Approximate values from a learned model for possibly hypothetical materials (not first-principles results)

- Ba$_2$Si$_2$SnGe$_5$N$_{12}$ (P1): ML-r2SCAN (remark: without LO-TO splitting) top optical phonon 978 cm⁻¹